A fitted model's guesses for real and hypothetical materials

- Pd3In2Nb7Ta2 (space group C2/m, monoclinic): ML-r2SCAN (ρλ)_max (worst transport axis) 22.7 ×10⁻¹⁶ Ω m²
- Ba2HfPtPb3F16 (space group P21): ML-r2SCAN shifted to the HSE06 gap optical birefringence (λ → ∞) 0.0207
- Bi2ZnCu3 (space group Cmcm, orthorhombic): ML-r2SCAN R(450 nm) 66.9 %
- BiZn9Sr3SbAs6 (space group P-6, hexagonal): ML-r2SCAN+rVV10 hole effective mass along [001] 0.86 mₑ
- ZrAs/InGaAs2(001) Schottky contact: ML-r2SCAN with HSE06 band edges (remark: this method failed a lab check) p-type Schottky barrier 0.58 eV
- Y2MgGaGe3PRh6 (space group P3m1, trigonal): ML-r2SCAN visible transmittance T_vis at a film thickness of 10 nm 27.3 %
- Bi2MoO6(120)/Sr2TiO4(110): ML-r2SCAN+rVV10 interface dipole 0.71 eV
- ZnPd4Y5 (space group P4/mmm, tetragonal): ML-r2SCAN electronic density of states at the Fermi level N(EF) 0.602 per eV per atom